- rhombohedral BaTiO3 (space group No. 160), copper-for-oxygen substitution (Cu_O), at the allowed chemical potentials that minimize its formation energy: ML-r²SCAN with HSE06 band edges (remark: further charges may be stable) formation energy with Fermi level in mid gap 1.79 eV
- P21/c La2SiO5(100) on P-1 HfZrO4(001) [baddeleyite (001)]: ML-r²SCAN+rVV10 with HSE06 band edges valence offset (film less substrate) 0.23 eV
- 1L BiOCl supported on Sn(100): ML-r²SCAN+rVV10 unrelaxed work of separation 0.27 J/m²
- rhombohedral CaScZnGa2Au8 (01-15) (space group No. 166): ML-r²SCAN work function 4.20 eV
- PbCO3 (space group Pnma), N on O's site, in the growth that favours it most: ML-r²SCAN with HSE06 band edges (remark: further charges may be stable) formation energy with Fermi level in mid gap 2.31 eV
- orthorhombic KVSe2 (space group No. 70): ML-r²SCAN+rVV10 energy of formation -1.13 eV per atom
- amorphous Al45Hf27La14Ti14 oxide: ML-r²SCAN+rVV10 (remark: a learned potential made the glass) Young's modulus 129 GPa
- 1L SnS supported on Ir(100): ML-r²SCAN+rVV10 unrelaxed work of separation 2.86 J/m²
- amorphous Si64P21Y15 oxide: ML-r²SCAN+rVV10 (remark: a learned potential made the glass) density 2.70 g/cm³
- monoclinic Ca2Bi2O2S3 (20-1) (space group No. 12), from the bulk band edges: ML-r²SCAN ionization potential 4.94 eV
- cubic Mg3Zn12SnSe16 (space group No. 217): ML-r²SCAN energy of formation -0.91 eV per atom
- trigonal PbGe3S8 (space group No. 154): ML-G0W0 with spin-orbit coupling estimated band gap 2.54 eV